| compound | symmetry | case | method | workfunction [eV] |
|---|---|---|---|---|
| VGe3 | P63/mmc | (10-10) facet | ML-r²SCAN | 4.45 |
| MnCo2ZnC | P4/mmm | (110) surface | ML-r²SCAN | 4.25 |